ML estimates for materials that may not exist (not simulated directly).

Calculations on the (112) surface of InGaP2 [P-4m2] (from the bulk band edges) with ML-r2SCAN yield an electron affinity χ of 4.0 eV.

Calculations on Al8Os4Tl [I4/mmm, #139] with ML-r2SCAN yield an electronic density of states at the Fermi level N(EF) of 0.39 per eV per atom.

Calculations on SnCa2S4 [P-4, #81] with ML-r2SCAN+rVV10 shifted to the HSE06 gap yield an index of refraction at 589 nm of 2.3.

Calculations on a-Ta0.5Mg0.41Al0.09Ox with ML-r2SCAN+rVV10 (remark: a learned potential made the glass) yield an average nearest-neighbor bond length of 1.99 Å.

With ML-r2SCAN, we obtain for TiTl2SrS4 [I222, #23] a cv at 298 K of 0.28 J/(g K).

Calculations on Cu5InAl4 [P4/mmm] with ML-r2SCAN yield an interband ε2 averaged over 800–2500 nm of 48.

Calculations on Mn2Fe2Si5Hg3 [Pmmm] with ML-r2SCAN yield a volume per atom of 16 Å³/atom.

With ML-r2SCAN, we obtain for Fr6CrMo2Se3O18 [Pnma] (at 300 K) a phonon frequency below which 90% of the heat is carried of 174 1/cm.

Calculations on BaSr2Ca5La14Au6 [P-1] with ML-r2SCAN yield an imaginary part of the dielectric constant due to interband transitions at 5 eV of 4.1.

Calculations on CuNC3 [R-3c] with ML-r2SCAN shifted to the HSE06 gap yield a refractive index for 589 nm light polarised parallel to the c-axis of 2.9.

Calculations on PtSn6In3V7 [P1, #1] with ML-r2SCAN yield a largest principal plasma frequency of 1.8 eV.

Calculations on Ca3MgBr8 [R-3m] with ML-r2SCAN+SOC yield a band gap Eg including spin-orbit coupling (r2SCAN) of 4.7 eV.

Calculations on Al3RbCs2F12 [R-3m, #166] with ML-r2SCAN shifted to the HSE06 gap+SOC yield a birefringence value (Δn) at λ = 589 nm of 0.005.

Calculations on Sr2IrPd3Sn4 [Amm2] with ML-r2SCAN yield an imaginary part of the dielectric constant due to interband transitions at 0.75 eV of 48.

Calculations on Rh6Sc2Ge [P-3m1, #164] with ML-r2SCAN yield a sound velocity vT (shear mode) of 2.2 km s⁻¹.

Calculations on Pb4Co2Sc3 [C2/m, #12] with ML-r2SCAN yield an E_coh of 3.9 eV/atom.

Calculations on Au3Zr2In [P4/mmm, #123] with ML-r2SCAN yield a lightness (L*) of 78.

With ML-r2SCAN, we obtain for SnIrNbTi [R-3m, #166] (at a temperature of 300 K) a median τ of heat-carrying phonons of 15 ps.

With ML-r2SCAN, we obtain for Al4RuSc5 [P4/mmm, #123] a volume per atom of 19 Å³/atom.

With ML-r2SCAN+rVV10, we obtain for SnBeLi2Se4 [Pm, #6] a sound velocity vT (shear mode) of 2.1 km s⁻¹.

Calculations on FeSb3O6 [Pc, #7] (at a temperature of 300 K) with ML-r2SCAN+U yield an isochoric heat capacity Cv of 2.2 MJ/(m³ K).

Calculations on V on Sc's site in BiScTe3 [R3m] (in the growth that favours it most) with ML-r2SCAN+rVV10 with HSE06 band edges (remark: further charges may be stable) yield an E_form at the VBM (q = -1) of 0.7 eV.

Calculations on Mg4Zr2ZnInPt6 [R-3m] with ML-r2SCAN yield a ratio of absorption cross-section to particle volume for a small sphere suspended in water at wavelengths of 400 to 700 nm of 20 μm²/μm³.

Calculations on Mg6Rh [Cmcm] with ML-r2SCAN (remark: probably metallic, and in good metals electrons carry most of the heat) yield a minimal lattice thermal conductivity (k_min) of 0.9 W m⁻¹ K⁻¹.

With ML-r2SCAN+rVV10, we obtain for KVOBr4 [C2] an energy separation between the two highest valence bands of 0.09 eV.

Calculations on InS2 [P-1, #2] with ML-r2SCAN+rVV10 yield a Debye temperature ΘD based on the mean phonon frequency ⟨ω⟩ of 379 K.

With ML-r2SCAN+U, we obtain for Na11Ce4V4Fe2Se2O30 [Immm] a Debye sound velocity vD of 3.6 km s⁻¹.

Calculations on C20H10O2 [C2/c, #15] with ML-r2SCAN+rVV10 shifted to the HSE06 gap yield an Abbe coefficient of 8.

Calculations on Mn3In4GeC [P1] with ML-r2SCAN yield a Fermi-level spin polarization magnitude of 1 %.

With ML-r2SCAN, we obtain for V3Fe6Ir2Rh [R3] a volume scaling exponent of the magnetic moment of 1.2.

Calculations on AlCoBeO4 [P4_122, #91] with ML-r2SCAN+U+rVV10 yield a site magnetic moment (max.) of 2.0 μB.

Calculations on IrMg11Ca [Pmc2_1, #26] with ML-r2SCAN yield an rms band velocity at the Fermi level of 5.4 ×10⁵ m/s.